Estimates for ideal, clean interfaces

ML-predicted r²SCAN+rVV10 gives a Zr₃AlN(010) (Cmcm)/FeAl₆(100) (Cmcm) junction a work of separation (WoS) of 3.49 J/m^2.
ML-predicted r²SCAN+rVV10 predicts that a Zr₃O(101̄1) (R3̄c)/LaPt₂(100) (Fd3̄m) junction has a work of separation (WoS) of 3.72 J/m^2.
ML-predicted r²SCAN+rVV10 gives a cadmium silicon arsenide (110) (I4̄2d)/potassium azide (112) (I4/mcm) junction a work of separation (WoS) of 0.36 J/m^2.
ML-predicted r²SCAN+rVV10 predicts that an aluminum nitride (101̄0) (P6₃mc)/calcium chromate (100) (I4₁/amd) junction has a work of separation (WoS) of 0.95 J/m^2.
ML-predicted r²SCAN+rVV10 predicts that an YCuO₂(112̄0) (P6₃/mmc)/sodium bromide (100) (Fm3̄m) junction has a work of separation (WoS) of 0.57 J/m^2.
ML-predicted r²SCAN+rVV10 gives a SrNbO₃(100) (Pnma)/tantalum disilicide (101̄0) (P6₄22) junction a work of separation (WoS) of 2.42 J/m^2.
ML-predicted r²SCAN+rVV10 gives a Ta₅N₆(101̄0) (P6₃/mcm)/YRh₂(100) (Fd3̄m) junction a work of separation (WoS) of 3.98 J/m^2.
ML-predicted r²SCAN+rVV10 gives an iridium oxide (110) (P4₂/mnm)/zirconium disilicide (001) (Cmcm) junction a work of separation (WoS) of 3.56 J/m^2.
ML-predicted r²SCAN+rVV10 predicts that a scandium monoselenide (100) (Fm3̄m)/KNdS₂(101̄4) (R3̄m) junction (remark: this method failed a lab check: work of separation) has a work of separation (WoS) of 0.52 J/m^2.
ML-predicted r²SCAN+rVV10 gives a cobalt distannide (101) (I4/mcm)/Ti₃O(101̄1) (P3̄1c) junction a work of separation (WoS) of 3.38 J/m^2.
ML-predicted r²SCAN+rVV10 predicts that a BaNb₄O₆(001) (P4/mmm)/PaAs(100) (Fm3̄m) junction has a work of separation (WoS) of 2.18 J/m^2.
ML-predicted r²SCAN+rVV10 gives Fm-3m Ag(111) on P42/mnm GeO2(100) (remark: this method failed a lab check: work of separation) a work of separation (WoS) of 0.66 J/m^2.
ML-predicted r²SCAN+rVV10 predicts that a copper aluminum oxide (011̄2) (R3̄m)/praseodymium oxychloride (001) (P4/nmm) junction has a work of separation (WoS) of 0.43 J/m^2.
ML-predicted r²SCAN+rVV10 gives a Ta₂Ni(110) (I4/mcm)/nickel nitride (101̄1) (P6₃22) junction a work of separation (WoS) of 5.52 J/m^2.
ML-predicted r²SCAN+rVV10 gives R-3c Ba3W2O9(11-20) on Pbcn AlTaO4(001) a work of separation (WoS) of 0.64 J/m^2.
ML-predicted r²SCAN+rVV10 predicts that Fm-3m Mg2Si(110) on P42/mnm ZnSb2O6(100) has a work of separation (WoS) of 2.85 J/m^2.
ML-predicted r²SCAN+rVV10 gives a sodium chloride (100) (Fm3̄m)/BST50(110) (I4mm) [perovskite (100)] junction a work of separation (WoS) of 1.11 J/m^2.
ML-predicted r²SCAN+rVV10 gives a Li₂AgSb(110) (F4̄3m)/SiC₂N₄(110) (Pn3̄m) junction a work of separation (WoS) of 0.79 J/m^2.
ML-predicted r²SCAN+rVV10 gives Cr(110) on SrO(110) (rock salt structure) (remark: this method failed a lab check: a work of adhesion's change between two substrates) an interfacial cleavage energy of 1.8 J/m^2.
ML-predicted r²SCAN+rVV10 gives a cobalt disilicide (111) (Fm3̄m)/lithium(110) (Im3̄m) junction a work of separation (WoS) of 2.34 J/m^2.
ML-predicted r²SCAN+rVV10 gives a TmTl(111) (Pm3̄m)/tin(101) (I4₁/amd) junction a work of separation (WoS) of 1.93 J/m^2.
ML-predicted r²SCAN+rVV10 gives a platinum dioxide (100) (Pnnm)/SmSI(0001) (R3̄m) junction a work of separation (WoS) of 0.41 J/m^2.
ML-predicted r²SCAN+rVV10 predicts that a V₃Ge(110) (Pm3̄n)/yttrium disilicide (001) (I4₁/amd) junction has a work of separation (WoS) of 4.6 J/m^2.
ML-predicted r²SCAN+rVV10 gives a niobium diselenide (0001) (P6₃/mmc)/Co₂AlSi₂(0001) (P3̄m1) junction a work of separation (WoS) of 0.85 J/m^2.
ML-predicted r²SCAN+rVV10 predicts that a Ba₃SnO(110) (Pm3̄m)/yttrium disilicide (001) (I4₁/amd) junction has a work of separation (WoS) of 1.05 J/m^2.
ML-predicted r²SCAN+rVV10 predicts that a HgIn(112̄0) (R3̄m)/ThIr₅(101̄0) (P6/mmm) junction has a work of separation (WoS) of 2.51 J/m^2.
ML-predicted r²SCAN+rVV10 predicts that a ThNi₂(0001) (P6/mmm)/RbTmO₂(101̄4) (R3̄m) junction (remark: this method failed a lab check: work of separation) has a work of separation (WoS) of 1.47 J/m^2.
ML-predicted r²SCAN+rVV10 gives a ditantalum nitride (112̄1̄) (P3̄1m)/CoPt(101) (P4/mmm) junction a work of separation (WoS) of 4.19 J/m^2.
ML-predicted r²SCAN+rVV10 predicts that an yttrium sesquicarbide (110) (I4̄3d)/iron monostannide (101̄0) (P6/mmm) junction has a work of separation (WoS) of 1.65 J/m^2.
ML-predicted r²SCAN+rVV10 gives I4/mcm Ta2Si(101) on Pnma HfSi(001) a work of separation (WoS) of 3.37 J/m^2.
ML-predicted r²SCAN+rVV10 predicts that I4/mmm Mn2Au(001) on P63/mmc Ti2GaN(0001) has a work of separation (WoS) of 3.79 J/m^2.
ML-predicted r²SCAN+rVV10 predicts that a silicon diselenide (010) (Ibam)/hafnium silicate (110) (I4₁/amd) junction has a work of separation (WoS) of 0.24 J/m^2.